Estimated by a model fitted to DFT

1. BaPd (010)/In (110) interface: ML-estimated r2SCAN+rVV10 separation work 1.27 J/m^2
2. YMg (100)/AlGa3N4 (010) [wurtzite (11-20)] interface: ML-estimated r2SCAN+rVV10 (remark: this method failed a lab check: work of separation) separation work 3.41 J/m^2
3. TbMg (100)/CaTiO3 (001) interface: ML-estimated r2SCAN+rVV10 (remark: this method failed a lab check: work of separation) separation work 2.16 J/m^2
4. Yb3Si5 (10-11)/ZnTe (110) interface: ML-estimated r2SCAN+rVV10 (remark: this method failed a lab check: work of separation) separation work 0.95 J/m^2
5. CaHI (001)/BiOCl (001) interface: ML-estimated r2SCAN+rVV10 separation work 0.32 J/m^2
6. R32 Ni3S2(10-11) on Fm-3m CaF2(111): ML-estimated r2SCAN+rVV10 (remark: this method failed a lab check: work of separation) separation work 0.35 J/m^2
7. YbPd (110)/HgCdTe2 (112) [zincblende (110)] interface: ML-estimated r2SCAN+rVV10 (remark: this method failed a lab check: work of separation) separation work 1.74 J/m^2
8. Rb2TeCl6 (110)/Cs2PbCl6 (110) interface: ML-estimated r2SCAN+rVV10 separation work 0.31 J/m^2